Machine-learning estimates (not first-principles results):

With ML-r2SCAN, we obtain for Al1 Nb8 O32 Pr7 (#5) (remark: 4f levels left out) a predicted minimum direct band gap of 4.1 eV.
With ML-r2SCAN, we obtain for Cd1 O7 Si2 Sr2 (#113) a predicted minimum direct band gap of 4.3 eV.
With ML-HSE06, we obtain for C<sub>6</sub>H<sub>14</sub>Cl<sub>4</sub>N<sub>4</sub> (#58) a predicted minimum direct band gap of 4.9 eV.
With ML-HSEsol, we obtain for Ca2 N2 Se1 (#71) a predicted minimum direct band gap of 1.6 eV.
Calculations on Cs2 F12 Li1 Mn2 V2 (#225) with ML-HSE06 yield a predicted minimum direct band gap of 3.5 eV.
Calculations on Cu6 O8 Ti1 (#148) with ML-r2SCAN+U+rVV10 yield a predicted minimum direct band gap of 1.4 eV.
With ML-HSE06, we obtain for Na2W4O13 (P63mc) a predicted minimum direct band gap of 3.6 eV.
Calculations on Cd1 O8 P2 Pd2 (#70) with ML-HSE06 yield a predicted minimum direct band gap of 2.7 eV.